Machine-learning estimates, not calculations

{"compound": "w-AlN", "system": "defect pair of a Zn atom occupying an Al lattice site and a vanadium interstitial", "method": "estimated HSE06", "binding energy (positive if they attract) (Fermi level at the conduction band's bottom) [eV]": 0.24}
{"compound": "alpha-Al2O3", "space_group": "R-3c", "system": "O at an interstitial site with Cl on the O sublattice as its nearest neighbour", "method": "ML-estimated HSE06", "remark": "shallow levels aren't counted", "+1/-1 thermodynamic level (from VBM) [eV]": 3.68}
{"compound": "4H-SiC", "system": "first-neighbour pair formed by one S atom in place of a host C atom and Ga substituting for C", "method": "ML-estimated HSE06", "Fermi-level-dependent binding energy at the valence band's top [eV]": -0.5}
{"compound": "cubic Y2O3", "space_group": "Ia-3", "system": "complex of one Na atom in an interstitial position and Na at a site normally held by Y at nearest-neighbour separation", "method": "ML-predicted HSE06", "binding energy (positive if they attract) (Na_Y(-2) + Na_i(+1) → Na_Y–Na_i(-1)) [eV]": 0.99}
{"compound": "quartz (SiO2)", "space_group": "P3221", "system": "single K interstitial with an extra O atom between lattice sites as its nearest neighbour", "method": "surrogate HSE06", "remark": "shallow levels aren't counted", "transition level for 0/-1 relative to the VBM [eV]": 3.25}
{"compound": "monoclinic hafnia", "space_group": "P21/c, #14", "system": "complex of an interstitial vanadium atom and a F dopant on an O site", "method": "ML-estimated DFT-HSE06", "association energy (positive if bound) for F_O^{+1} + vanadium_i^{+2} -> (F_O–vanadium_i)^{+3} [eV]": -0.46}
{"compound": "diamond", "system": "Bi_C bound to a nearest-neighbour C vacancy in the +1 charge state", "method": "estimated r2SCAN", "rate-limiting migration barrier [eV]": 11.35}
{"compound": "GaAs", "space_group": "F-43m", "system": "vacancy-mediated Te diffusion, zinc-blende, on As's site, paired with a vacancy of As, charge 0", "method": "surrogate HSE06", "migration barrier [eV]": 2.97}